Properties predicted by machine learning for possibly hypothetical materials (not first-principles results).

With ML-r²SCAN+rVV10, we obtain for hexagonal MoS2(0001)/cubic GaN(110), fit 2 (remark: this method failed a lab check) a work of separation of 0.41 J/m². With ML-r²SCAN+rVV10, we obtain for F-43m InSb(110) on C2/m CoGe(001), fit 3 (remark: this method failed a lab check) a work of separation of 2.03 J/m². Calculations on SiS2(010)/Sr2Ge(001) with ML-r²SCAN+rVV10 (remark: this method failed a lab check) yield a work of separation of 0.47 J/m². Calculations on Bi2O2S(021)/CoSb3(110) with ML-r²SCAN+rVV10 (remark: this method failed a lab check) yield a work of separation of 0.85 J/m².